A fitted model's guesses for possibly hypothetical materials (not calculations)

BaAg2GeS4 in R3; ML-GW (G0W0@r2SCAN); predicted electronic band gap 2.1 eV
amorphous SiO2/HfO2 with an oxide layer of Tl, at 3.6×10¹⁴ cations/cm²; ML-r2SCAN (remark: a learned potential made the glass; this method failed a lab check; the HfO2 is largely crystalline); threshold-voltage change (ΔVTH) -1.16 V
C8H32Mg2N2O24 in P-1; ML-r2SCAN+rVV10; me* 11 m_e
NiCuBa4S6F4 in Pnma; ML-r2SCAN (remark: without LO-TO splitting); highest phonon wavenumber at q = 0 (without LO–TO splitting) 500 1/cm